Surrogate-model predictions

TiO2, Fe on the Ti site paired with a Ti vacancy in the 0 charge state, anatase
functional: ML-predicted r2SCAN
energy barrier for diffusion (excluding formation): 2.37 eV

HfSiO4 (I41/amd), Mo interstitial in charge state +4, zircon-type
functional: ML-estimated r2SCAN
migration energy: 1.17 eV